Estimated by a model fitted to DFT

surrogate r2SCAN+rVV10 predicts that ilmenite-type calcium stannate (10-14) on top of silicon(100) has an ideal work of separation of 1.77 J m-2. surrogate r2SCAN+rVV10 gives barium metasilicate (001) on top of titanium dioxide (101) [I41/amd] an ideal work of separation of 0.77 J m-2. surrogate r2SCAN+rVV10 gives ruthenium aluminide (100) on top of YPt2(110) an ideal work of separation of 3.82 J m-2. surrogate r2SCAN+rVV10 predicts that osmium(0001)/yttrium orthoaluminate (001) (remark: this method failed a lab check: a work of adhesion's change between two substrates) has an ideal work of separation of 1.69 J m-2. surrogate r2SCAN+rVV10 gives I4/mcm Nb5Si3(100) on I4/mmm Ba4As2O(001) (remark: this method failed a lab check: work of separation) an ideal work of separation of 1.66 J m-2. surrogate r2SCAN+rVV10 predicts that Pm-3m YbHg(111) on R-3c LaAlO3(10-11) (remark: this method failed a lab check: work of separation) has an ideal work of separation of 1.44 J m-2. surrogate r2SCAN+rVV10 predicts that barium magnesium tungstate (100) on top of titanium disulfide (0001) has an ideal work of separation of 0.6 J m-2. surrogate r2SCAN+rVV10 gives pentavanadium trisilicide (101) on top of LuMg(111) an ideal work of separation of 3.3 J m-2. surrogate r2SCAN+rVV10 gives Ti(0001) on KBr(001) (rock salt structure) (remark: this method failed a lab check: a work of adhesion's change between two substrates) an ideal work of separation of 0.59 J m-2. surrogate r2SCAN+rVV10 predicts that tantalum monoboride (010) on top of HgCdO2(100) (remark: this method failed a lab check: work of separation) has an ideal work of separation of 3.76 J m-2. surrogate r2SCAN+rVV10 predicts that titanium monoboride (001) on top of iridium oxide (101) has an ideal work of separation of 5.25 J m-2. surrogate r2SCAN+rVV10 predicts that Al3Sc(111)/Mg-terminated potassium magnesium fluoride (001) (remark: this method failed a lab check: a work of adhesion's change between two substrates) has an ideal work of separation of 0.57 J m-2.